Output of a DFT surrogate (not simulated directly):

ML-DFT (r2SCAN) run on InAlAs2 (110) contacted by ScGa finished: interfacial energy γ = -0.4 J/m²
ML-DFT (r2SCAN) run on ZnS (110) contacted by La3Se4 finished: interfacial energy γ = 0.1 J/m²
ML-DFT (r2SCAN) run on β-Ga2O3 (-201) contacted by Ag finished: interfacial energy γ = 1.5 J/m²
ML-DFT (r2SCAN) run on c-BN (110) contacted by Lu5Si3 finished: interfacial energy γ = 2.7 J/m²
ML-DFT (r2SCAN) run on Si (111) contacted by YZn12, with segregated Ge finished: interfacial energy γ = 0.8 J/m²
ML-DFT (r2SCAN) run on CdS (0001) contacted by RhSi finished: interfacial energy γ = 1.4 J/m²
ML-DFT (r2SCAN) run on CdSe (0001) contacted by YZn finished: interfacial energy γ = -1.8 J/m²
ML-DFT (r2SCAN) run on LaIr5 on AlN(000-1) finished: interfacial energy γ = 1.1 J/m²
ML-DFT (r2SCAN) run on CoAl on Si(111), with segregated Mg finished: interfacial energy γ = 0.6 J/m²
ML-DFT (r2SCAN) run on AlGaAs2 (001) contacted by ZrGe2 finished: interfacial energy γ = 0.2 J/m²
ML-DFT (r2SCAN) run on GaP (110) contacted by ScB12 finished: interfacial energy γ = 1.5 J/m²
ML-DFT (r2SCAN) run on InAlAs2 (001) contacted by Nb3Pt finished: interfacial energy γ = 0.7 J/m²
ML-DFT (r2SCAN) run on V3Ge on AlN(000-1) finished: interfacial energy γ = 2.4 J/m²
ML-DFT (r2SCAN) run on c-BN (001) contacted by ScP finished: interfacial energy γ = 3.5 J/m²
ML-DFT (r2SCAN) run on AlP (001) contacted by FeGe finished: interfacial energy γ = 1.6 J/m²
ML-DFT (r2SCAN) run on Nb3Ga on GaSb(001) finished: interfacial energy γ = 0.7 J/m²
ML-DFT (r2SCAN) run on Ge (110) contacted by MgGa2 finished: interfacial energy γ = 0.6 J/m²
ML-DFT (r2SCAN) run on ErH2 on Si(111), with segregated Be finished: interfacial energy γ = 0.5 J/m²
ML-DFT (r2SCAN) run on β-Ga2O3 (001) contacted by NbGe2 finished: interfacial energy γ = 1.5 J/m²
ML-DFT (r2SCAN) run on CrSi on GaAs(001) finished: interfacial energy γ = 1.9 J/m²
ML-DFT (r2SCAN) run on Mo3Si on AlGaN2(10-10) finished: interfacial energy γ = 2.1 J/m²
ML-DFT (r2SCAN) run on GaN (10-10) contacted by Au2Ga finished: interfacial energy γ = 0.9 J/m²
ML-DFT (r2SCAN) run on GaSb (100) contacted by V3Ir finished: interfacial energy γ = 1.3 J/m²
ML-DFT (r2SCAN) run on Zr3Ir on F-terminated diamond(001) finished: interfacial energy γ = -2.3 J/m²